Surrogate-model predictions

B2 YbIn(110) grown on cubic Cu₃Au(111) / ML-estimated r2SCAN+rVV10 / work of separation W_sep: 2.61 J/m²
orthorhombic Cu₃Ge(001) grown on cubic Co₂MnSi(110) / ML-estimated r2SCAN+rVV10 / work of separation W_sep: 2.89 J/m²
orthorhombic LaRh(010) grown on vacancy-ordered double perovskite Cs₂ZrCl₆(110) / ML-estimated r2SCAN+rVV10 (remark: this method failed a lab check: work of separation) / work of separation W_sep: 0.38 J/m²
Pm-3m FeNi3(100) on Pnma SrCaSn(100) / ML-estimated r2SCAN+rVV10 (remark: this method failed a lab check: work of separation) / work of separation W_sep: 1.61 J/m²